Machine-learning estimates, not calculations

## Pt(111) [Fm-3m] on a CuMnAs(100) [P4/nmm] substrate
estimated r2SCAN+rVV10 results
work of separation: 3.83 J/m²